{"formula": "AgRbSe3", "sg": "C2/c", "xc": "ML-HSE06", "estimated electronic band gap [eV]": 1.25}
{"formula": "ordered Hg0.5Zn0.5Te", "sg": "P-4m2", "xc": "ML-HSEsol", "estimated electronic band gap [eV]": 0.93}